# Estimates from a network trained on simulations for possibly hypothetical materials

ML-r²SCAN+rVV10 with HSE06 band edges run on ZnTiO₃(0001) with an Ir(111) overlayer finished: electron barrier = 2.6 eV
ML-r²SCAN+rVV10 with HSE06 band edges run on B₂O₃(011̄1) with a Re(0001) overlayer finished: electron barrier = 3.4 eV